Values estimated by a neural network for real and hypothetical materials.

At the ML-r2SCAN level, AlB8Cr2V4 (Cmce) shows a transverse sound speed of 6.26 km/s.

According to ML-r2SCAN, NaNbO3 (R-3) has a transverse sound speed of 3.21 km/s.